# Machine-learning estimates

| Crystal | Symmetry | System | Method | Remark | Result |
|---|---|---|---|---|---|
| zirconium (Zr) | P6/mmm, hexagonal | isolated Ca impurity | ML-r²SCAN | - | solution energy E_sol (elemental solute reference) 1.0 eV |
| Y16GeTe15O48 | P-1, triclinic | - | ML-r²SCAN+U | - | bulk elastic modulus 72 GPa |
| melt-quenched amorphous Si-Al-Hf-O-N (cation ratio Si:Al:Hf = 51:25:24, N/(N+O) = 0.5) | - | - | ML-r²SCAN with HSE06's shift | a learned potential made the glass; this method failed a lab check | predicted Tauc optical gap 4.1 eV |
| Mn6CoZn | P4/mmm | (100) surface | ML-r²SCAN | - | r2SCAN-calculated nitrogen adsorption energy ΔE_N -1.6 eV |